These calculated values have been blurred a little, so none is exact

formula  space group  system  method  remark  result
monoclinic ZrO₂  -  vacancy–Y defect pair (V_O–Y_Zr)  approximate HSE06  at or just beyond a band edge in HSE06  trap level E_t − E_v (-1/-2) 4.66 eV
monoclinic HfO2  P21/c  N on O's site next to interstitial Li  approximate HSE06  N_O–Li_i(+5) may not be converged  trap level E_t − E_v (+5/+3) 1.03 eV
ordered Hf₀.₅Zr₀.₅O₂  Pc, monoclinic  vacancy–La defect pair (V_O–La_Zr), atomically ordered alloy  approximate HSE06  -  trap level E_t − E_v (+1/0) 3.89 eV
α-quartz SiO₂  -  S–Ga defect pair (S_O–Ga_Si)  approximate HSE06  -  trap level E_t − E_v (+1/0) 2.25 eV
β-Ga₂O₃  C2/m, monoclinic  Ge–Cl defect pair (Ge_Ga–Cl_O)  approximate HSE06  -  trap level E_t − E_v (+2/0) 3.65 eV
β-Si₃N₄  -  P–Mg defect pair (P_Si–Mg_Si)  approximate HSE06  -  trap level E_t − E_v (0/-1) 0.99 eV
HfSiO₄  I4₁/amd, tetragonal  B–Al defect pair (B_Si–Al_Si)  approximate HSE06  Al_Si–B_Si can rearrange into a lower defect  trap level E_t − E_v (0/-1) 1 eV
cubic BN  -  O atom occupying a N lattice site  approximate HSE06  -  trap level E_t − E_v (+1/-1) 5.35 eV
diamond-cubic Ge  Fd-3m  As on Ge's site next to P on Ge's site  approximate HSE06  -  trap level E_t − E_v (+1/0) 0.43 eV
B4 ZnO  -  H–Si defect pair (Hᵢ–Si_Zn)  approximate HSE06  -  trap level E_t − E_v (+3/+1) 1.7 eV
2H-WSe2  P63/mmc  Re on W's site next to a vacancy of W  approximate HSE06  at or just beyond a band edge in HSE06  trap level E_t − E_v (+1/0) -0.01 eV
zincblende GaAs  F-43m, cubic  Sn–As defect pair (Sn_Ga–As_Ga)  approximate HSE06  -  trap level E_t − E_v (+2/+1) 0.73 eV
diamond cubic Si  -  Mn at an interstitial site  approximate HSE06  -  trap level E_t − E_v (+1/0) 1.42 eV
wurtzite AlN  P6₃mc, hexagonal  O–Ge defect pair (O_N–Ge_Al)  approximate HSE06  -  trap level E_t − E_v (0/-2) 5.73 eV
ceria (CeO2)  Fm-3m  O vacancy  approximate HSE06  a lower state of v_O(+1) may be missing  trap level E_t − E_v (+2/+1) 2.47 eV
4H-SiC  P6₃mc, hexagonal  Be–B defect pair (Be_Si–B_Si)  approximate HSE06  -  trap level E_t − E_v (0/-1) -0.15 eV
MgO  Fm-3m, cubic  vacancy–Sc defect pair (V_Mg–Sc_Mg)  approximate HSE06  -  trap level E_t − E_v (0/-1) 1 eV
cubic In₂O₃  -  vacancy–Ga defect pair (V_In–Ga_In)  approximate HSE06  the host may rearrange around Ga_In–v_In(+1)  trap level E_t − E_v (+1/0) 0.89 eV
hexagonal La2O3  P-3m1  F on O's site next to Zr on La's site  approximate HSE06  -  trap level E_t − E_v (0/-1) 4.91 eV
hexagonal GeO₂  -  Al–Al defect pair (Al_Ge–Al_Ge)  approximate HSE06  -  trap level E_t − E_v (-1/-2) 3.09 eV
corundum (Al₂O₃)  -  Y–C defect pair (Y_Al–C_Al)  approximate HSE06  -  trap level E_t − E_v (+1/0) 4.21 eV
rhombohedral LaAlO₃  R-3c, rhombohedral  oxygen–lanthanum divacancy (V_O–V_La)  approximate HSE06  -  trap level E_t − E_v (+1/0) 0.54 eV
wurtzite BeO  -  vacancy–B defect pair (V_Be–B_Be)  approximate HSE06  -  trap level E_t − E_v (-1/-3) 8.73 eV
alpha-GaN  -  Mg–Li defect pair (Mg_Ga–Li_Ga)  approximate HSE06  the host may rearrange around Li_Ga–Mg_Ga(0)  trap level E_t − E_v (0/-1) 0.57 eV
zincblende AlAs  F-43m, cubic  vacancy–C defect pair (V_Al–C_As)  approximate HSE06  C_As–v_Al can rearrange into a lower defect  trap level E_t − E_v (-1/-2) 0.87 eV